These calculated values have been blurred a little, so none is exact

We ran approximate HSE06 on the C_As-Cu_Ga complex in zinc-blende GaAs and found that its binding energy (positive if they attract) (C_As(-1) + Cu_Ga(-2) → C_As–Cu_Ga(-3)) is -0.5 eV.
We ran approximate HSE06 on S on O's site next to a vacancy of O in low quartz (SiO2) (remark: S_O–v_O(-2) has rearranged away from the named sites; the host may rearrange around S_O–v_O(-2)) and found that its energy lowering upon pairing, S_O(0) + v_O(-1) + e⁻ → S_O–v_O(-2) is 0.53 eV.
When Ag on the Zn sublattice in the first coordination shell of Al substituting for Zn in zinc-blende ZnS is calculated with approximate HSE06, the charge-conserving binding energy for Ag_Zn(-1) + Al_Zn(+1) → Ag_Zn–Al_Zn(0) is 0.54 eV.
We ran approximate HSE06 on the C_O substitutional defect in the first coordination shell of Nb at a site normally held by Zr in monoclinic ZrO2 (remark: C_O–Nb_Zr(+7) may not be converged; C_O(+6) may not be converged) and found that its binding energy of the complex formed via C_O(+6) + Nb_Zr(+1) → C_O–Nb_Zr(+7) is -0.53 eV.
We ran approximate HSE06 on the nearest-neighbour pair of substitutional Ta on the Mo site and the C-on-S substitution in bulk 2H-MoS2 and found that its binding energy (positive if they attract) (C_S(0) + Ta_Mo(-1) → C_S–Ta_Mo(-1)) is -0.36 eV.
When Be on C's site next to Be on C's site in diamond (C) is calculated with approximate HSE06, the binding energy in the neutral charge state is 3.37 eV.
When the first-neighbour pair formed by B on the Ge sublattice and a single Ge vacancy in SiGe, ordered as zinc blende (the real alloy is random) is calculated with approximate HSE06 (remark: B_Ge–v_Ge(0) can rearrange into a lower defect; v_Ge(0) can rearrange into a lower defect), the binding energy (positive if they attract) (between neutral defects) is 0.63 eV.
We ran approximate HSE06 on Y substituting for Hf as a nearest neighbour of Al occupying one Hf site in ferroelectric orthorhombic HfO2 (remark: the host may rearrange around Al_Hf–Y_Hf(+1); the host may rearrange around Al_Hf(+1)) and found that its fixed-charge binding energy (q = +1) is 1.57 eV.
When a complex of B on the Al sublattice and the Ga-on-Al substitution at nearest-neighbour separation in wurtzite AlN (P63mc) is calculated with approximate HSE06, the binding energy (Fermi level at the valence band's top) is -0.16 eV.
When Sc at a Hf site next to Ti replacing a Hf atom in HfZrO4 (Pc) (an ordered alloy) is calculated with approximate HSE06, the reaction energy gain for Sc_Hf(-1) + Ti_Hf(-1) → Sc_Hf–Ti_Hf(-2) is -0.22 eV.
When O replacing a F atom next to substitutional Y on the Ca sublattice in CaF2 (Fm-3m) is calculated with approximate HSE06, the charge-neutral pair binding energy is 5.42 eV.
When a single O vacancy with a vacancy left by a missing O atom as its nearest neighbour in anatase TiO2 is calculated with approximate HSE06, the equilibrium binding energy at the host's own trapped hole's level is -0.3 eV.